Machine-learning estimates, not calculations

At the estimated HSE06 level, a pair made of calcium incorporated on the hafnium sublattice and interstitial nitrogen in monoclinic HfO2 shows a binding energy (positive if they attract) (Ca_Hf(0) + N_i(+3) → Ca_Hf–N_i(+3)) of 1.04 eV.